Machine-learning estimates, not calculations

a film of bcc K (110) on monoclinic NbSb2 (20-1) was studied in ML-predicted r2SCAN+rVV10, where its work per unit area to separate the interface into two free surfaces equals 1.07 J m-2.
a film of cubic Na2Se (110) on tetragonal SnO2 (100) was studied in ML-predicted r2SCAN+rVV10, where its work per unit area to separate the interface into two free surfaces equals 0.96 J m-2.
Within ML-predicted r2SCAN+rVV10, a film of tetragonal TiSb2 (101) on cubic MgAg (110) is found to have a work per unit area to separate the interface into two free surfaces of 1.63 J m-2.
a film of tetragonal TeO2 (110) on orthorhombic TlF3 (101) was studied in ML-predicted r2SCAN+rVV10, where its work per unit area to separate the interface into two free surfaces equals 1 J m-2.